# Output of a DFT surrogate for real and hypothetical materials (not first-principles results)

Calculations on W3S4 (12-32) (R-3) with ML-r2SCAN meta-GGA yield a direction-averaged surface stress (tensile positive) of 0.16 N/m.
With ML-r2SCAN meta-GGA, we obtain for the (100) face of yttrium monosulfide (YS) (Fm-3m) a direction-averaged surface stress (tensile positive) of 1.85 N/m.
With ML-r2SCAN meta-GGA, we obtain for Cd3GeO5 (001) (P4/nmm) a direction-averaged surface stress (tensile positive) of -0.63 N/m.
With ML-r2SCAN meta-GGA, we obtain for Au12RhPt2 (001) (Amm2) a direction-averaged surface stress (tensile positive) of 1.95 N/m.
Calculations on AgV (001) (P4/nmm) with ML-r2SCAN meta-GGA yield a direction-averaged surface stress (tensile positive) of 1.04 N/m.
Calculations on BiKOMn (102) (P4/nmm) with ML-r2SCAN meta-GGA yield a direction-averaged surface stress (tensile positive) of 0.17 N/m.
Calculations on Pt15Ga5InZn3 (110) (I4mm) with ML-r2SCAN meta-GGA yield a direction-averaged surface stress (tensile positive) of 2.22 N/m.
With ML-r2SCAN+rVV10, we obtain for EuAgSb (100) (Pnma) a direction-averaged surface stress (tensile positive) of 0.04 N/m.